# Predictions of a model fitted to DFT for materials that may not exist (not simulated directly)

At the ML-r²SCAN level, the (111) Ti3 W1 surface (P4/mmm) shows a work function of 3.8 eV. According to ML-r2SCAN+rVV10, the (210) surface of MgRhIn (F-43m) has a work function of 4.0 eV. At the ML-r²SCAN level, the (0001) surface of Sc8Ge2C7 (P-3m1) shows a work function of 4.9 eV. According to ML-GGA-PBEsol, the (20-21) B4 Np1 Pu1 surface (P6/mmm) has a work function of 3.2 eV. According to ML-r²SCAN, the (001) La2 Pt1 Sb2 surface (C2/m) has a work function of 3.8 eV. At the ML-r²SCAN level, the (0001) surface of CaLaMg2Au4 (R-3m) shows a work function of 2.5 eV. At the ML-r²SCAN level, the (104) Ba1 Co1 Si1 surface (P4/nmm) shows a work function of 2.7 eV. According to ML-r²SCAN, the (11-1) Al3 Ca2 Pd2 surface (C2/m) has a work function of 3.0 eV. According to ML-r2SCAN+rVV10, the (001) Ag3 Ba3 La2 Te8 surface (P2/m) has a work function of 5.0 eV. According to ML-r²SCAN, the (01-18) Nb4C3H surface (R-3m) has a work function of 3.6 eV. At the ML-r²SCAN level, the (010) Ge5 Mn12 surface (C2/m) shows a work function of 4.2 eV. According to ML-GGA-PBEsol, the (001) Ir2 Np1 Si2 surface (P4/nmm) has a work function of 3.4 eV.